ML estimates for materials that may not exist (not first-principles results):

La2Mn3Se3O14 in C2/m / ML-r2SCAN+U shifted to the HSE06 gap / static electronic birefringence 0.053
CoRuF6 (cobalt ruthenium fluoride) in P-1, no. 2 / ML-r2SCAN shifted to the HSE06 gap / static electronic birefringence 0.061
Pd2Ag4SrBaCl12 in R3, no. 146 / ML-r2SCAN shifted to the HSE06 gap / static electronic birefringence 0.073
Cs3KAu2Bi2 intermetallic in Pm, no. 6 / ML-r2SCAN+rVV10 shifted to the HSE06 gap / static electronic birefringence 0.61